Calculated results with some random noise added

approximate HSE06 predicts that the N<sub>i</sub>–Nb<sub>Hf</sub> complex in monoclinic HfO<sub>2</sub> in No. 14 (remark: Nb_Hf–N_i can rearrange into a lower defect; N_i can rearrange into a lower defect) has a binding energy (positive if they attract) (between neutral defects) of 1.35 eV.
approximate HSE06 predicts that the C<sub>Si</sub>–B<sub>Si</sub> complex in c-Si has a binding energy (positive if they attract) (between neutral defects) of -0.92 eV.
approximate r2SCAN gives interstitial Au diffusion in hexagonal La<sub>2</sub>O<sub>3</sub> (singly positive) a migration barrier (within the (0 0 1) plane) of 1.38 eV.
approximate HSE06 gives the V<sub>O</sub>–Si<sub>Al</sub> complex in theta-Al<sub>2</sub>O<sub>3</sub> in No. 12 (remark: Si_Al–v_O(-4) can rearrange into a lower defect; some electrons of Si_Al–v_O(-4) may be the host's own; Si_Al–v_O(-4) may not be converged) a transition level above valence band (-1/-4) of 6.3 eV.